Estimated by a model fitted to DFT

compound, case, theory, "binding energy of the complex (neutral pair from neutral constituents, positive if bound) [eV]"
monoclinic HfO₂, Sn on the Hf site next to the Mn interstitial, ML-predicted HSE06, 0.28